{"formula": "Ca3Th4CdAs4P4O32", "sg": "P1", "case": "(001) surface", "xc": "ML-r²SCAN", "ionization potential (IP) [eV]": 7.24}
{"formula": "NbLiCSe", "sg": "P-1", "xc": "ML-r²SCAN", "E_f [eV atom⁻¹]": -0.79}
{"formula": "Te", "sg": "I4/mmm", "case": "Mg as a dilute alloying solute", "xc": "ML-r²SCAN", "heat of solution with respect to the pure elemental solute [eV]": -1.32}
{"formula": "amorphous Al13S72Ga15", "xc": "ML-r2SCAN+rVV10", "remark": "a learned potential made the glass", "Young's modulus [GPa]": 24.0}
{"formula": "Ca4RhNbO8", "sg": "P21/c", "case": "(10-3) surface, from the bulk band edges", "xc": "ML-r²SCAN", "ionization potential (IP) [eV]": 4.45}
{"formula": "LiLa2VTeO8", "sg": "R-3", "xc": "ML-r2SCAN+rVV10", "E_f [eV atom⁻¹]": -2.72}
{"formula": "TaV3Te12Ir2", "sg": "C2/m", "xc": "ML-r2SCAN+rVV10", "E_f [eV atom⁻¹]": -0.37}
{"formula": "PN4H8I", "sg": "P4/nbm", "xc": "ML-r²SCAN", "ε_s": 5.13}
{"formula": "amorphous Ti43S35Te22", "xc": "ML-r2SCAN+rVV10", "remark": "a learned potential made the glass", "mass per unit volume [g/cc]": 4.38}
{"formula": "GaZn₃Sb₃", "sg": "P-6m2", "xc": "ML-r2SCAN+rVV10", "predicted band gap E_g [eV]": 0.00}
{"formula": "(001) PtRb₂I₄Br₂ surface", "sg": "I4/mmm", "case": "from the bulk band edges", "xc": "ML-HSE06", "ionization potential (IP) [eV]": 5.96}
{"formula": "Ru₆Sc₅La", "sg": "Immm", "xc": "ML-r²SCAN", "G-modulus [GPa]": 52}
{"formula": "amorphous Zr85Si15", "xc": "ML-r²SCAN", "remark": "a learned potential made the glass; the modulus is about 15% above a fully relaxed glass's", "Young's modulus [GPa]": 87}
{"formula": "stack with a mixed oxide of calcium (50%) and tantalum (50%) between amorphous SiO₂ and amorphous HfO₂", "xc": "ML-r²SCAN", "remark": "a learned potential made the glass; this method failed a lab check; the HfO2 is largely crystalline", "threshold voltage shift [V]": -0.472}
{"formula": "CrRu3Al2", "sg": "P-1", "xc": "ML-r²SCAN", "plasma frequency ω_p [eV]": 2.77}
{"formula": "InLaTeO₆", "sg": "P312", "case": "interstitial La diffusion, ion charge: 2, path: the easiest", "xc": "ML-HSE06 on a learned potential's paths", "activation energy for migration [eV]": 1.50}
{"formula": "Ni(111) in contact with ZrC(001)", "xc": "ML-r2SCAN+rVV10", "remark": "this method failed a lab check", "interface separation energy [J/m2]": 3.15}
{"formula": "HfSrN₂", "sg": "R-3m", "case": "Nb_Hf", "xc": "ML-DD-RSH-CAM", "remark": "further charges may be stable", "(+1/0) CTL above the VBM [eV]": 1.21}
{"formula": "Al₀.₀₆₂₅In₀.₉₃₇₅As/Al₀.₉₃₇₅In₀.₀₆₂₅As interface on a (110) In₀.₇₅Al₀.₂₅As substrate", "xc": "ML-HSE06 + spin-orbit coupling", "remark": "this method failed a lab check", "valence band lineup (first layer measured from the second layer) [eV]": 0.34}
{"formula": "Ag(111)/MoTe₂ monolayer junction", "xc": "ML-r2SCAN+rVV10", "work of separation without relaxation [J/m2]": 0.78}
{"formula": "C₈H₁₈N₂O₄", "sg": "P-1", "xc": "ML-r2SCAN+rVV10", "valence-band hole effective mass [m0]": 8.0}
{"formula": "HfZrSn2O6", "sg": "Imm2", "xc": "ML-GW (G₀W₀@r2SCAN)", "predicted band gap E_g [eV]": 3.49}
{"formula": "(103) Mn₂SrP₂ surface", "sg": "I4/mmm", "case": "from the bulk band edges", "xc": "ML-HSE06", "ionization potential (IP) [eV]": 4.10}
{"formula": "amorphous Zr₀.₆₇Si₀.₃₃O₂", "xc": "ML-r2SCAN+rVV10", "remark": "a learned potential made the glass", "Young's modulus [GPa]": 109}